# Learned estimates of DFT results

Crystal, Symmetry, Case, Theory, Result
Be18Ca3C3N10, P4/mbm, -, ML-r2SCAN meta-GGA, "directionally averaged lattice thermal conductivity κ_l at 300 K for a monoisotopic composition (Peierls–Boltzmann equation, r2SCAN) 16.9 W/m-K"
CoHC5O4, C2/m, temperature: 300, ML-r2SCAN meta-GGA, "directionally averaged lattice thermal conductivity κ_l at 300 K for a monoisotopic composition (Peierls–Boltzmann equation, r2SCAN) 3.2 W/m-K"
SmKP4O12, C2/c, for T = 300 K, ML-r2SCAN meta-GGA, isotopically pure κ_ph 1.27 W/m-K
Ge4SbPTe4, R3m, for T = 300 K, ML-r²SCAN+rVV10, isotopically pure κ_ph 2.58 W/m-K